Compound & Space group & Functional & Remark & Highest phonon wavenumber at q = 0 (without LO–TO splitting) [cm^-1] \\
\hline
La$_{2}$AlNiB$_{4}$O$_{12}$ & P2$_{1}$ & ML-r2SCAN & without LO-TO splitting & 1338 \\
Ag5Bi3Sb2O10 & R3m & ML-r2SCAN+rVV10 & without LO-TO splitting & 654 \\
BaFe2O6 & P-31m & ML-r2SCAN+rVV10 & without LO-TO splitting & 682 \\
H$_{12}$C$_{14}$N$_{5}$Cl$_{3}$ & Pmm2 & ML-r2SCAN+rVV10 & without LO-TO splitting & 3471 \\
ScCrS$_{3}$ & P6$_{3}$22 & ML-HSE06+D3 & without LO-TO splitting & 397 \\
Ba$_{3}$LaBiO$_{6}$ & R-3c & ML-r2SCAN & without LO-TO splitting & 503 \\
Ga$_{2}$SbP & Pna2$_{1}$ & ML-r2SCAN+rVV10 & without LO-TO splitting & 350 \\
Li$_{3}$DyLu$_{2}$Ti$_{6}$O$_{18}$ & P1 & ML-r2SCAN & without LO-TO splitting & 818 \\
BaSi$_{4}$(PO$_{4}$)$_{6}$ & R-3 & ML-r2SCAN & without LO-TO splitting & 1285 \\
FeGe2O5 & Cmcm & ML-r2SCAN+U & without LO-TO splitting & 822 \\
KNaPO$_{3}$F·H$_{2}$O & P2$_{1}$/c & ML-r2SCAN & without LO-TO splitting & 3456 \\
Ca$_{3}$SiN$_{3}$H & C2/c & ML-r2SCAN & without LO-TO splitting & 1207 \\